Calculated results with some random noise added

crystal & symmetry & case & theory & transition level below conduction band (-2/-3) [eV] \\
\hline
monoclinic HfO2 & P21/c & Ca on Hf's site next to N on O's site & approximate HSE06 hybrid DFT & 3.16 \\